Estimated by a model fitted to DFT

Formula, Functional, Remark, Work of separation (WoS) [J/m^2]
Al(001) bonded to anti-rutile-structured Ti2N(111), ML-predicted r2SCAN+rVV10, "this method has passed no lab check, and failed one on pairs that react", 2.8